Surrogate-model predictions for real and hypothetical materials (not simulated directly):

## Au₇FePt₂ (I4/mmm, #139)
ML-r2SCAN results
transverse contraction ratio: 0.420

## Y₆Co₂AgRh (P1̄, #2)
ML-r2SCAN results
transverse contraction ratio: 0.343

## Sc₄Pd₅Ag (P4/mmm, #123)
ML-r2SCAN results
transverse contraction ratio: 0.375

## Sr₃La₃ZnIn₂Ag₃ (Pnnm, #58)
ML-r2SCAN results
transverse contraction ratio: 0.302

## La₄InNi₂As₈W₃ (Pm, #6)
ML-r2SCAN results
transverse contraction ratio: 0.282

## NbNi₂ (P6₃/mmc, #194)
ML-r2SCAN results
transverse contraction ratio: 0.313

## Y₂Ga (P6̄2m, #189)
ML-r2SCAN results
transverse contraction ratio: 0.268

## AgAl₆ (R3̄m, #166)
ML-r2SCAN results
transverse contraction ratio: 0.309

## Mn₃AlIn₂Si₃ (P2/m, #10)
ML-r2SCAN results
transverse contraction ratio: 0.215

## Nb5Ga4 (P63/mcm)
ML-r2SCAN results
transverse contraction ratio: 0.256

## SrRhAs2 (Cmcm)
ML-r2SCAN results
transverse contraction ratio: 0.339

## Ba₄Sr₂Zn₃Pd₃O₁₈ (C2/c, #15)
ML-r2SCAN results
transverse contraction ratio: 0.324

## RbScHgSe₃ (Cmcm, #63)
ML-r2SCAN+rVV10 results
transverse contraction ratio: 0.257

## Zr₁₀Bi₇ (P3̄1m, #162)
ML-r2SCAN results
transverse contraction ratio: 0.311

## SrCa7Mn8Ni8Ge16 (I-4m2)
ML-r2SCAN results
transverse contraction ratio: 0.243

## TlRbO (Cmce, #64)
ML-r2SCAN results
transverse contraction ratio: 0.282